formula  symmetry  method  average imaginary part of the interband relative permittivity (800–2500 nm)
Co3 Ga4 Sn7 Sr3  P1  ML-r2SCAN meta-GGA  36
Cr3 Se2 Te2  Ima2  ML-r2SCAN+rVV10  14
La15Mg3AlGa9W3  P31m  ML-r2SCAN meta-GGA  41
YbCu12AgAs3  Cmmm  ML-r2SCAN meta-GGA  41
C1 In4 N1  Imma  ML-r2SCAN meta-GGA  22
Cu1 Hf1 Te1  I4mm  ML-r2SCAN meta-GGA  11
Ce1 Fe1 Ge1 Pt5 Si4  R3m  ML-r2SCAN meta-GGA  36
B1 Mg2 Rh2  Cmce  ML-r2SCAN meta-GGA  22